Within ML-DFT-r2SCAN, Au in Ti at 800 K is found to have a free energy of segregation to grain boundaries of -0.3 eV.
Y in Ir at 600 K was studied in ML-DFT-r2SCAN, where its free energy of segregation to grain boundaries equals -1.5 eV.
Re in Al at 500 K was studied in ML-DFT-r2SCAN, where its free energy of segregation to grain boundaries equals -0.3 eV.
Within ML-DFT-r2SCAN, the Mg impurity in Ag at T = 600 K is found to have a free energy of segregation to grain boundaries of -0.1 eV.
the Ir impurity in Al at T = 500 K was studied in ML-DFT-r2SCAN, where its free energy of segregation to grain boundaries equals -0.6 eV.
the P impurity in Al at T = 750 K was studied in ML-DFT-r2SCAN, where its free energy of segregation to grain boundaries equals -0.6 eV.
Within ML-DFT-r2SCAN, Hg in Pt at 450 K is found to have a free energy of segregation to grain boundaries of -0.4 eV.
the Tc impurity in Au at T = 900 K was studied in ML-DFT-r2SCAN, where its free energy of segregation to grain boundaries equals -0.1 eV.
B in Pd at 650 K was studied in ML-DFT-r2SCAN, where its free energy of segregation to grain boundaries equals -0.3 eV.
Sb in Ag at 700 K was studied in ML-DFT-r2SCAN, where its free energy of segregation to grain boundaries equals -0.2 eV.
Within ML-DFT-r2SCAN, Al in Ir at 500 K is found to have a free energy of segregation to grain boundaries of -0.3 eV.
the Cl impurity in Al at T = 900 K was studied in ML-DFT-r2SCAN, where its free energy of segregation to grain boundaries equals -1.4 eV.
Within ML-DFT-r2SCAN, the W impurity in Al at T = 400 K is found to have a free energy of segregation to grain boundaries of -0.4 eV.
Within ML-DFT-r2SCAN, the Cr impurity in Ag at T = 850 K is found to have a free energy of segregation to grain boundaries of 0.0 eV.
the S impurity in Ni at T = 400 K was studied in ML-DFT-r2SCAN, where its free energy of segregation to grain boundaries equals -1.3 eV.
Within ML-DFT-r2SCAN, the Sr impurity in Ag at T = 700 K is found to have a free energy of segregation to grain boundaries of -0.9 eV.
Within ML-DFT-r2SCAN, Se in Au at 650 K is found to have a free energy of segregation to grain boundaries of -0.5 eV.
the Zr impurity in Co at T = 600 K was studied in ML-DFT-r2SCAN, where its free energy of segregation to grain boundaries equals -1.0 eV.
Within ML-DFT-r2SCAN, the I impurity in Ni at T = 600 K is found to have a free energy of segregation to grain boundaries of -1.3 eV.
Within ML-DFT-r2SCAN, the Tl impurity in Cu at T = 400 K is found to have a free energy of segregation to grain boundaries of -0.8 eV.
Br in Cu at 900 K was studied in ML-DFT-r2SCAN, where its free energy of segregation to grain boundaries equals -1.1 eV.
Within ML-DFT-r2SCAN, the La impurity in Ru at T = 550 K is found to have a free energy of segregation to grain boundaries of -1.6 eV.
the In impurity in Pt at T = 750 K was studied in ML-DFT-r2SCAN, where its free energy of segregation to grain boundaries equals -0.2 eV.